Machine-learning estimates, not calculations

ML-predicted hybrid DFT (HSE06) run on ordered Hf0.5Zr0.5O2 [Pc], magnesium–tantalum defect pair (Mg_Zr–Ta_Hf), ordered alloy phase finished: binding energy (positive if they attract) (Mg_Zr(+1) + Ta_Hf(+1) → Mg_Zr–Ta_Hf(+2)) = 0.16 eV